Estimates, from a fitted model

Columns: ML-estimated Young's modulus [gigapascals]; ML-estimated incompressibility [GPa]; ML-estimated melting point [kelvins]; ML-estimated formation enthalpy [eV/at.]
Eu0.95Sr0.05 is 19.3 12.1 1035 -0.07
cubic Fe2GaRh (Fm-3m) is 164 169 1569 -0.33
Mg2MnN2 is 189 111 1732 -0.81
BLu is 183 113 2056 -0.63
LaPPt is 123 121 1944 -1.45
SrCo1.98Ni0.02As2 is 94 65 1403 -0.63
Ti0.9Mo0.1C is 472 249 3058 -0.91
tetragonal As20Ho10Ni9 (P4/nmm) is 122 103 1577 -0.95
Hf0.1Ti0.9 is 120 103 1785 -0.04
ordered Ba0.5Sr0.5SeO4 is 67 53 1278 -1.96
Fe3O7Sr2V is 133 104 1751 -2.33
ScV2 is 68 105 1597 -0.02
Mg2.99Y0.01Sb1.66Bi0.34 is 39.4 41.5 1221 -0.47
Ti0.02Te0.98O2 is 56 48.3 991 -1.15
Cr11H9K3Ru3 is 97 62 1129 -0.06
Ba2IN is 43.7 36.0 1357 -1.33
Y3AlN (Pm-3m) is 177 94 2015 -1.03
Sc0.76Yb1.24Si2O7 is 198 157 2170 -3.51
Ta5Ni is 205 204 2086 -0.11
CeRh2Sn2 is 127 108 1650 -0.83
Fe3Ni2Y is 153 124 1544 -0.20
Pt2Zr is 177 199 2203 -1.02
C5La2Na4O15 is 68 63 1121 -2.30
Cr0.99Mn0.01 is 277 153 2130 0.06
Ta0.82V0.18C is 508 332 3519 -0.69
orthorhombic Ge8Mo11 (Pnma) is 271 211 1903 -0.17
Mg0.95Cu0.05O is 285 159 2575 -2.99
cubic Ti0.44Nb0.48V0.024Cr0.056C (Fm-3m) is 476 271 3037 -0.79
Co0.03Ni2.97Pt is 218 213 1718 -0.09
Sm0.8In0.2Ni2O2 is 154 156 1664 -1.80
rhombohedral Nb5.7Co7.3 (R-3m) is 247 224 1611 -0.18
V1.96Cr0.04B3 is 521 264 2846 -0.77